A fitted model's guesses (not simulated directly)

We ran ML-HSE06 on Sn on Bi's site in Li3Bi2Sb3O9 (space group R-3) (remark: further charges may be stable) and found that its (0/−) acceptor level below the conduction band is 1.69 eV. When Y<sub>6</sub>CoNiIr<sub>2</sub> (space group R3) is calculated with ML-r²SCAN, the absorptive part of the interband relative permittivity at 1.25 eV is 28.4. When Fd-3m MgCu2(111) on P63/mmc WS2(0001) is calculated with ML-r2SCAN+rVV10, the interfacial dipole is -0.25 eV. We ran ML-r2SCAN+U on Ce<sub>6</sub>BiO<sub>12</sub> (space group R-3) and found that its degree of spin polarization of the current is 100 %. When a (110)-oriented Bi<sub>4</sub>Ti<sub>3</sub>O<sub>12</sub> surface (space group I-43d) is calculated with ML-r²SCAN, the energy of filled surface states above the top of the valence band is 0.188 eV. When BaSrPdAg (space group F-43m) is calculated with ML-r²SCAN, the solar energy absorption of an opaque layer is 49.3 %. When Ca<sub>4</sub>TaVBr<sub>2</sub>O<sub>8</sub> (space group P2<sub>1</sub>/m) (at 300 K) is calculated with ML-r²SCAN, the phonon frequency at which cumulative κ<sub>lat</sub> reaches 90% of the total is 340 cm^-1. When Ti<sub>3</sub>Ir<sub>3</sub>Al<sub>2</sub> (space group R-3m) is calculated with ML-r²SCAN, the speed of longitudinal sound waves is 5.70 km s⁻¹. When ordered Ba<sub>0.375</sub>Sr<sub>0.125</sub>Ca<sub>0.5</sub> (space group Pmn2<sub>1</sub>) is calculated with ML-r²SCAN, the bulk modulus B is 11 GPa. We ran ML-r2SCAN+U shifted to the HSE06 gap on Sn<sub>7</sub>TeRuW<sub>7</sub>O<sub>24</sub> (space group P-1) and found that its predicted absorption onset energy minus bandgap is 0.178 eV. We ran ML-r2SCAN+rVV10 on a film of monoclinic CuAl(001) on rhombohedral SrSn<sub>2</sub>As<sub>2</sub>(0001), lattice match 2 and found that its interfacial contact potential is 0.66 eV. We ran ML-r²SCAN on ErCuC<sub>2</sub> (space group Pnma) and found that its largest phonon DOS gap is 657 cm^-1. We ran ML-r²SCAN on Ti<sub>18</sub>B<sub>3</sub>P<sub>6</sub>Rh<sub>2</sub>N<sub>5</sub> (space group P-3m1) and found that its absorptive part of the interband relative permittivity at 2 eV is 20.4. When Hf-terminated SrHfO<sub>3</sub>(010) (orthorhombic perovskite type) with a Mg(0001) overlayer is calculated with ML-r2SCAN+rVV10 (remark: this method failed a lab check), the work of adhesion (capped at twice the metal surface energy) is 0.88 J/m^2. We ran ML-r2SCAN+rVV10 shifted to the HSE06 gap on Rb2MgSiTe4 (space group I-42m) and found that its ordinary-ray index of refraction at a wavelength of 589 nm is 2.54. We ran ML-r²SCAN on Cs<sub>2</sub>Li<sub>2</sub>SiS<sub>4</sub> (space group P-1) (at 300 K) and found that its heat-capacity-weighted phonon–phonon linewidth in per cent of frequency is 4.08.